Surrogate-model predictions for known or invented materials.

film of hexagonal magnesium(10-10) on rhombohedral barium hexafluorosilicate (11-20)
functional: ML-r²SCAN+rVV10
remark: this method failed a lab check
work of separation W_sep: 0.3 J/m^2

rhombohedral FeZn2Mg14La14Ra (space group R3, rhombohedral)
functional: ML-PBEsol + SOC
bulk resistivity at room temperature: 178 μΩ·cm

Cu3Se2/6H-SiC(000-1) Schottky junction
functional: ML-r²SCAN with HSE06 band edges
remark: this method failed a lab check
Schottky barrier to the conduction band: 1.5 eV

Fe2Co3Ge2 (space group Pn-3m)
functional: ML-DFT (r2SCAN)
shear modulus: 87 GPa

a-Se0.55Si0.19Te0.16Sb0.1
functional: ML-r²SCAN+D3
remark: a learned potential made the glass
formation energy per atom: -0.2 eV per atom

tetragonal ZnH2 (space group I-42d, tetragonal), temperature: 300
functional: ML-DFT (r2SCAN)
Tr(κ_L)/3 of the isotopically pure material at 300 K (BTE, r2SCAN functional): 6 W/mK

triclinic Ir5Y11O28 (space group P1, triclinic)
functional: ML-DFT (r2SCAN)
bulk modulus B: 159 GPa

OsP2 (space group P21/c), (10-2) surface, from the bulk band edges
functional: ML-DFT (r2SCAN)
IP: 5.4 eV

trigonal SrGeTeO6 (space group P312, trigonal), tellurium vacancy (VTe)
functional: ML-hybrid DFT (HSE06)
remark: further charges may be stable
(+/0) CTL above the VBM: 2.3 eV

rhombohedral iridium trifluoride (01-12) with a fcc copper(111) overlayer
functional: ML-r²SCAN+rVV10 with HSE06 band edges
remark: this method failed a lab check
Schottky barrier to the conduction band: 2.3 eV

CsSm2Ag3Te5 (space group Cmcm)
functional: ML-r²SCAN+rVV10
effective mass of holes: 0.4 m_e

MgSe/In0.4375Al0.0625Ga0.5As0.875Sb0.125 on InP(110)
functional: ML-HSE06 + SOC
remark: this method failed a lab check
electron barrier from MgSe into In0.4375Al0.0625Ga0.5As0.875Sb0.125: -0.9 eV

a-Te0.46As0.32Ge0.22
functional: an ML model of a learned potential
mass per unit volume: 5.1 g/cm³

a-Te0.81Sb0.13As0.06
functional: ML-r²SCAN with HSE06's shift
remark: a learned potential made the glass; this method failed a lab check
estimated Tauc band gap: 0.5 eV

tetragonal Cs4H2S (space group I-42d, tetragonal)
functional: ML-r²SCAN+rVV10
remark: without LO-TO splitting
maximum zone-center phonon frequency (no LO-TO splitting): 644 cm^-1

monoclinic CuPt3Au6(10-1) (space group P21/m, monoclinic)
functional: ML-RPBE
E_ads(H) from RPBE: -0.2 eV

TaIr3 on InP(110)
functional: ML-DFT (r2SCAN)
interface energy: 1.1 J/m^2

cubic zinc telluride (110)/tetragonal Ba4As2O(101) heterojunction
functional: ML-r²SCAN+rVV10 with HSE06 band edges
hole barrier from ZnTe into Ba4As2O: -0.7 eV

Lu5Si3/germanium(111) Schottky junction
functional: ML-DFT (r2SCAN)
interface energy: -0.1 J/m^2

monoclinic ZrGa3O6 (space group Pc, monoclinic)
functional: ML-DFT (r2SCAN)
CBM effective mass: 1.0 m_e

Sn3Zn3In (space group I4mm)
functional: ML-r²SCAN+rVV10
shear modulus: 14 GPa

rhombohedral WMoAg2Na2S8(11-20) (space group R3m, rhombohedral)
functional: ML-r²SCAN+rVV10
IP: 5.4 eV

monolayer antimony telluride contacted by titanium ditelluride
functional: ML-r²SCAN+rVV10 with HSE06 band edges
remark: this method failed a lab check
Schottky barrier to the conduction band: 0.4 eV

orthorhombic Cr6V5Nb(010) (space group Immm, orthorhombic)
functional: ML-DFT (r2SCAN)
*OH adsorption energy ΔE from r2SCAN: -2.1 eV

a-Te-Ga (25 at.% Ga, balance Te)
functional: ML-r²SCAN+rVV10
remark: a learned potential made the glass
modulus of elasticity in tension: 23 GPa

Y3Al14CrCu2 (space group P-6m2), (10-12) surface
functional: ML-DFT (r2SCAN)
E_surf: 1.3 J/m^2

crystalline HfMoC2/zirconia interface, with 2 interfacial O atoms per nm²
functional: ML-DFT (r2SCAN)
remark: a learned potential made the glass; this method failed a lab check
gate electrode EWF: 3.7 eV

orthorhombic calcium scandate (001) with a tetragonal iron platinum (001) overlayer
functional: ML-r²SCAN+rVV10 with HSE06 band edges
remark: this method failed a lab check
Schottky barrier to the conduction band: 1.4 eV

hexagonal Ga2Ni3Sn (space group P63/mmc, hexagonal)
functional: ML-DFT (r2SCAN)
estimated bandgap energy: 0.0 eV

rhombohedral CaBa2TeO6(0001) (space group R-3m, rhombohedral), from the bulk band edges
functional: ML-r²SCAN+U
IP: 3.5 eV

F-43m BAs(100) on R-3m LiCoO2(0001)
functional: ML-r²SCAN+rVV10 with HSE06 band edges
hole barrier from BAs into LiCoO2: 1.6 eV

amorphous Pd43Y33Si24 oxynitride with 20% N
functional: ML-r²SCAN+rVV10
remark: a learned potential made the glass
modulus of elasticity in tension: 93 GPa